# Neural-network predictions for possibly hypothetical materials

CaMoO4(001)–Be(0001) interface by ML-r²SCAN+rVV10 with HSE06 band edges → n-SBH 0.7 eV
LaInO3(010)–Rh(001) interface by ML-r²SCAN+rVV10 with HSE06 band edges → n-SBH 2.1 eV
Os(0001) on LiYF4(112) (scheelite structure) by ML-r²SCAN+rVV10 with HSE06 band edges → n-SBH 4.5 eV
Be(0001) on Sr-ended SrZrO3(101) (orthorhombic perovskite structure) by ML-r²SCAN+rVV10 with HSE06 band edges → n-SBH 1.8 eV
TiN(001) on LiTaO3(10−10) (lithium niobate structure) by ML-r²SCAN+rVV10 with HSE06 band edges → n-SBH 0.7 eV
Nb2O5(100)–Ni(001) interface by ML-r²SCAN+rVV10 with HSE06 band edges → n-SBH 0.6 eV
LaGaO3(100)–TiAl(101) interface by ML-r²SCAN+rVV10 with HSE06 band edges → n-SBH 1.3 eV
Sr2TiO4(001)–Au(001) interface by ML-r²SCAN+rVV10 with HSE06 band edges → n-SBH 1.7 eV